{"compound": "In8CuTe4Se8", "space_group": "P21/m", "method": "ML-r2SCAN+rVV10", "formation energy [eV/atom]": -0.5}
{"compound": "ZrGa2", "space_group": "Cmmm", "method": "ML-DFT (r2SCAN)", "formation energy [eV/atom]": -0.6}
{"compound": "Ni6H20I4N2O2Pb", "space_group": "P21/c", "method": "ML-r2SCAN+rVV10", "formation energy [eV/atom]": -0.4}
{"compound": "La2Ga3Si", "space_group": "Fmmm", "method": "ML-DFT (r2SCAN)", "formation energy [eV/atom]": -0.8}